# A fitted model's guesses for materials that may not exist (not calculations)

We ran ML-DFT (r2SCAN) on a-Si0.47Ta0.28La0.21Al0.04O2.015 (remark: a learned potential made the glass) and found that its formation energy is -3.12 eV per atom.